Mn2SnS4 (Cmmm), (101) surface; ML-r2SCAN+rVV10; surface energy: 0.57 J/m²